Estimated by a model fitted to DFT

| crystal | functional | remark | work of interfacial separation [J/m^2] |
|---|---|---|---|
| Ima2 Ba2In2O5(100) on Pnma AlO2H(100) | ML-r2SCAN+rVV10 | - | 1.34 |
| NbB$_2$(0001) [P6/mmm] on NiAl(110) [Pm-3m] | ML-r2SCAN+rVV10 | - | 4.39 |
| Cu$_2$ZnSiS$_4$(010) [Pmn2$_1$] on Cs$_2$TeCl$_6$(111) [Fm-3m] | ML-r2SCAN+rVV10 | - | 0.28 |
| ZrSi(001) [Cmcm] on Mo(110) [Im-3m] | ML-r2SCAN+rVV10 | - | 4.07 |
| Pt$_2$Si(100) [I4/mmm] on PtGe$_2$(010) [Pnnm] | ML-r2SCAN+rVV10 | - | 2.27 |
| CoAl(100) [Pm-3m] on NbP(101) [I4$_1$md] | ML-r2SCAN+rVV10 | - | 5.09 |
| Ru$_4$Si$_3$(010) [Pnma] on YZn(110) [Pm-3m] | ML-r2SCAN+rVV10 | - | 3.3 |
| Fm-3m BaO(100) on Im-3 IrP3(100) | ML-r2SCAN+rVV10 | - | 1.21 |
| Fm-3m Ir(110) on Fdd2 TiP2S6(100) | ML-r2SCAN+rVV10 | this method failed a lab check: work of separation | 1.81 |
| K(110) [Im-3m] on PtSn(10-10) [P6$_3$/mmc] | ML-r2SCAN+rVV10 | - | 1.2 |
| CuMnAs(100) [P4/nmm] on ZnSe(110) [F-43m] | ML-r2SCAN+rVV10 | this method failed a lab check: work of separation | 0.7 |
| LiGa(111) [Fd-3m] on AlP(110) [F-43m] | ML-r2SCAN+rVV10 | this method failed a lab check: work of separation | 0.88 |